Rough figures, taken from calculations and perturbed at random

| Compound | Space group | Case | Functional | ε(-1/-2) − Ev [eV] |
|---|---|---|---|---|
| monoclinic hafnium oxide | P2_1/c | In-Ti pair (In(Hf)–Ti(Hf)) | approximate HSE06 | 4.58 |